Provenance: each value below was estimated by a machine-learned model emulating the named method, and none was calculated or measured. Some random noise has been added.

The table lists the ML-estimated HSE06 neutral-pair binding energy (positive when the pair is more stable than its separate neutral parts) for substitutional In and substitutional Na on the Ge site on neighbouring sites in Ge as 0.8 eV.
For the incremental interstitial binding energy of the defect in Ge made by adding Zr at an interstitial site to a vacancy with four Bi on neighbouring lattice sites (remark: all defects neutral), ML-estimated HSE06 yields about 1.1 eV.
In the case of the Ni-on-Si substitution directly beside a single W interstitial in SiGe (remark: all defects neutral), the pairwise binding energy from ML-estimated HSE06 is 2.17 eV.
Using ML-estimated HSE06, we find that the association energy (energy released on pairing, with all species neutral) for germanium with a single Ni interstitial sitting right next to Ba at a site normally held by Ge is about 1.5 eV.
With ML-estimated HSE06, the pair binding energy (energy of the isolated neutral defects minus that of the neutral pair) for the Sc interstitial and Sr substituting for Ge on neighbouring sites in SiGe (F-43m) is 2.60 eV.
With exchange and correlation described by ML-estimated HSE06, the neutral binding energy (referenced to the two isolated neutral defects, positive if pairing is favoured) for a substitutional Cd atom with one Al atom in an interstitial position as its nearest neighbour in silicon is 2.0 eV.
For a system consisting of one Cd atom in place of a host Ge atom as a nearest neighbour of a substitutional Cr atom in Ge, the ML-estimated HSE06 binding energy (neutral pair relative to its separate neutral parts, positive if bound) is 0.3 eV.
The ML-estimated HSE06 prediction for the stepwise interstitial binding energy of the complex formed when the Cr_i defect joins a cluster of three Zn substituted next to a vacancy in germanium (remark: all defects neutral) is 1.9 eV.
ML-estimated HSE06 predicts the binding energy (cost of moving the two defects far apart, all species neutral) for a single Ni interstitial directly beside a substitutional Br atom in silicon to be 1.4 eV.
In the ML-estimated HSE06 description of the complex formed when an interstitial Ru atom joins a monovacancy with one Ge substituted in its first shell in Si (remark: all defects neutral), the interstitial-to-cluster binding energy is 4.16 eV.
When a defect pair in SiGe, ordered as zinc blende (the real alloy is random) with the Co interstitial next to Fe occupying one Si site is treated with ML-estimated HSE06, the pair binding strength (energy by which the neutral pair lies below its separate neutral constituents) is 1.71 eV.
The ML-estimated HSE06 data give the pair binding energy for a complex of the Y-on-Si substitution and a vacant Ge site at nearest-neighbour separation in SiGe, ordered as zinc blende (the real alloy is random) (remark: all defects neutral) as 3.0 eV.
Using ML-estimated HSE06, we find that the pairwise binding energy for a complex of Be on the Ge sublattice and one Cd atom in place of a host Ge atom at nearest-neighbour separation in SiGe (F-43m) (remark: all defects neutral) is 0.4 eV.
For a complex of the Cl-on-Si substitution and Fe on the Si sublattice at nearest-neighbour separation in Si (Fd-3m), we find the ML-estimated HSE06 neutral-pair binding energy to be about 2.1 eV.
The interstitial trapping energy (energy before capture minus energy after, neutral charge states throughout) obtained with ML-estimated HSE06 for the complex formed when the H interstitial joins a dopant-vacancy complex of composition N4V in Si (Fd-3m) is 1.88 eV.
